Machine-learning estimates, not calculations

With ML-predicted r²SCAN+rVV10, we obtain for orthorhombic Cr₃C₂(101)/hexagonal LaSeF(10-10) (remark: this method failed a lab check: work of separation) an interfacial work of separation of 0.8 J m⁻².
Calculations on cubic Si(111)/rhombohedral Bi₂Te₂S(0001) with ML-predicted r²SCAN+rVV10 yield an interfacial work of separation of 0.8 J m⁻².
Calculations on bcc Cr(100)/orthorhombic Sr₂Ta₂O₇(010) with ML-predicted r²SCAN+rVV10 (remark: this method failed a lab check: work of separation) yield an interfacial work of separation of 1.2 J m⁻².
Calculations on tetragonal MnIr(101)/tetragonal Ti₅Se₄(110) with ML-predicted r²SCAN+rVV10 yield an interfacial work of separation of 2 J m⁻².
Calculations on tetragonal YSi₂(103)/monoclinic CuAl(10-1) with ML-predicted r²SCAN+rVV10 yield an interfacial work of separation of 2.1 J m⁻².
With ML-predicted r²SCAN+rVV10, we obtain for P63/mmc Zr(0001) on Fm-3m LaSb(100) an interfacial work of separation of 2 J m⁻².
Calculations on tetragonal PdHg(101)/cubic V₃Sn(110) with ML-predicted r²SCAN+rVV10 yield an interfacial work of separation of 3.4 J m⁻².
Calculations on orthorhombic Sb₂S₃(100)/antifluorite Na₂O(110) with ML-predicted r²SCAN+rVV10 yield an interfacial work of separation of 0.6 J m⁻².